Surrogate-model predictions

According to estimated r2SCAN+rVV10, a film of cubic TiN (100) on cubic CoAl2O4 (100) (remark: this method failed a lab check: work of separation) has a W_sep of 2.39 J/m².
At the estimated r2SCAN+rVV10 level, Pm-3m NbO(100) on Pm-3m ZrRu(110) shows a W_sep of 3.76 J/m².
At the estimated r2SCAN+rVV10 level, P6/mmm TaB2(10-11) on R32 Ni3Se2(01-12) shows a W_sep of 1.47 J/m².
According to estimated r2SCAN+rVV10, VN (110) covered by Ag (001) (remark: this method has passed no lab check, and failed one on pairs that react) has a W_sep of 1.97 J/m².
At the estimated r2SCAN+rVV10 level, a film of hexagonal CdBr2 (0001) on tetragonal Ba2HfS4 (110) shows a W_sep of 0.17 J/m².
According to estimated r2SCAN+rVV10, a film of cubic Pt (110) on InSe (0001) (P-6m2) (remark: this method failed a lab check: work of separation) has a W_sep of 1.27 J/m².
According to estimated r2SCAN+rVV10, a film of orthorhombic CaZrO3 (001) on cubic Si (100) has a W_sep of 1.56 J/m².
At the estimated r2SCAN+rVV10 level, a film of orthorhombic Pd2B (110) on cubic LaPb3 (110) shows a W_sep of 2.19 J/m².
According to estimated r2SCAN+rVV10, a film of orthorhombic TlF3 (010) on orthorhombic FeSe2 (001) has a W_sep of 1.44 J/m².
According to estimated r2SCAN+rVV10, a film of rhombohedral HgIn (10-14) on hexagonal MoTe2 (0001) (remark: this method failed a lab check: work of separation) has a W_sep of 0.49 J/m².
At the estimated r2SCAN+rVV10 level, a film of cubic ZrMo2 (111) on orthorhombic V6Si5 (110) shows a W_sep of 5.11 J/m².
At the estimated r2SCAN+rVV10 level, corundum-type In2O3 (01−12) covered by Al (111) (remark: this method failed a lab check: a work of adhesion's change between two substrates) shows a W_sep of 2.09 J/m².
At the estimated r2SCAN+rVV10 level, a film of cubic Ti2C (100) on cubic Pd (110) shows a W_sep of 3.99 J/m².
At the estimated r2SCAN+rVV10 level, Pm-3n V3Sb(100) on P63/mmc Mg(0001) shows a W_sep of 1.79 J/m².
According to estimated r2SCAN+rVV10, a film of cubic YH2 (110) on cubic HfMo2 (110) has a W_sep of 2.86 J/m².
According to estimated r2SCAN+rVV10, a film of trigonal Ni2In3 (10-10) on hexagonal Nb3Se4 (11-20) has a W_sep of 1.23 J/m².
At the estimated r2SCAN+rVV10 level, a film of rhombohedral LiPb (10-11) on orthorhombic Fe3Al2Si4 (001) shows a W_sep of 1.85 J/m².
At the estimated r2SCAN+rVV10 level, a film of cubic Ir (100) on tetragonal Zr5Te4 (100) shows a W_sep of 3.28 J/m².
At the estimated r2SCAN+rVV10 level, VN (110) covered by Ta (110) (remark: this method has passed no lab check, and failed one on pairs that react) shows a W_sep of 4.71 J/m².
At the estimated r2SCAN+rVV10 level, P63/mmc Nb2AlC(0001) on Fd-3m PrMg2(111) shows a W_sep of 2.91 J/m².
At the estimated r2SCAN+rVV10 level, a film of hexagonal InGaO3 (10-12) on orthorhombic Ag2GeS3 (100) shows a W_sep of 0.46 J/m².
At the estimated r2SCAN+rVV10 level, a film of tetragonal TaAs (001) on rhombohedral Ba2PCl (0001) (remark: this method failed a lab check: work of separation) shows a W_sep of 0.9 J/m².
At the estimated r2SCAN+rVV10 level, a film of trigonal Nd2O2S (0001) on trigonal La2O2S (0001) shows a W_sep of 2.01 J/m².
At the estimated r2SCAN+rVV10 level, a film of cubic TiN (100) on cubic Ti2C (110) shows a W_sep of 2.25 J/m².